Compound & Space group & Case & Functional & Formation energy [eV] \\
\hline
Ta3N & Pnma & neutral N vacancy, N-rich & ML-DFT-r2SCAN & 3.6 \\
titanium tantalum carbide TiTa$_3$C$_4$ & Pm$\bar{3}$m, #221 & neutral Ta vacancy, under tantalum-rich conditions & ML-DFT-r2SCAN & 4.6 \\
lead tungsten oxide Pb$_3$WO$_6$ & C2/c, #15 & neutral Pb vacancy, under lead-rich conditions & ML-DFT-r2SCAN & 4.4 \\
intermetallic Mg$_6$Au$_5$In & Immm, #71 & neutral Mg vacancy, under magnesium-rich conditions & ML-DFT-r2SCAN & 1.0 \\
AsSiTe3 & P-31m & neutral Si vacancy, Si-rich & ML-r2SCAN+rVV10 & 1.1 \\
ScAl(BO$_3$)$_2$ & R$\bar{3}$, #148 & neutral O vacancy, under oxygen-rich conditions & ML-DFT-r2SCAN & 7.0 \\
Sc5RhZn4 & P4/mmm & neutral Sc vacancy, Sc-rich & ML-DFT-PBEsol & 2.1 \\
silver selenide AgSe & P2$_1$/c, #14 & neutral Se vacancy, under selenium-rich conditions & ML-DFT-r2SCAN & 1.0 \\
strontium calcium ruthenium oxide SrCaRu$_2$O$_8$ & P$\bar{3}$m1, #164 & neutral O vacancy, under oxygen-rich conditions & ML-DFT-r2SCAN & 2.0 \\
Mg4ZnTe5 & R3m & neutral Te vacancy, Te-rich & ML-r2SCAN+rVV10 & 3.5 \\
lithium thallium protactinium telluride LiTl$_2$PaTe$_4$ & P2/m, #10 & neutral Li vacancy, under lithium-rich conditions & ML-r2SCAN+rVV10 & 2.0 \\
Ba$_{12}$SiGe$_3$O$_{20}$ & P$\bar{1}$, #2 & neutral Ge vacancy, under germanium-rich conditions & ML-DFT-r2SCAN & 8.1 \\
Ra$_2$GaAsO$_6$ & I4/m, #87 & neutral Ga vacancy, under gallium-rich conditions & ML-DFT-r2SCAN & 7.4 \\
iron tantalum oxide Fe$_5$Ta$_3$O$_{12}$ & R$\bar{3}$, #148 & neutral O vacancy, under oxygen-rich conditions & ML-DFT-r2SCAN & 5.0 \\
intermetallic CaPt$_5$ & P6/mmm, #191 & neutral Ca vacancy, under calcium-rich conditions & ML-DFT-r2SCAN & 5.0 \\
Sr8Zn8O23 & I4mm & neutral O vacancy, O-rich & ML-r2SCAN+U & -0.3 \\
intermetallic Sc$_3$Pt$_2$Ga$_9$ & Immm, #71 & neutral Pt vacancy, under platinum-rich conditions & ML-DFT-r2SCAN & 2.1 \\
AgBe2GaTe4 & I-42m & neutral Ag vacancy, Ag-rich & ML-DFT-r2SCAN & 0.5 \\
CoTiSb & P4/nmm & neutral Ti vacancy, Ti-rich & ML-DFT-r2SCAN & 1.9 \\
intermetallic Y$_5$Bi$_3$ & Pnma, #62 & neutral Bi vacancy, under bismuth-rich conditions & ML-r2SCAN+rVV10 & 3.8 \\
lanthanum scandium cadmium oxide La$_2$ScCdO & P4/mmm, #123 & neutral O vacancy, under oxygen-rich conditions & ML-DFT-r2SCAN & 7.0 \\
K2(H3PO4)(SO4) & Pc & neutral O vacancy, O-rich & ML-DFT-HSE06 & 2.6 \\
yttrium chromium oxide Y$_2$Cr$_2$O$_7$ & I4$_1$/a, #88 & neutral Cr vacancy, under chromium-rich conditions & ML-r2SCAN+U & 7.4 \\
Ca$_2$Hf$_2$Ni$_3$SO$_{12}$ & P1, #1 & neutral O vacancy, under oxygen-rich conditions & ML-r2SCAN+U & 3.3 \\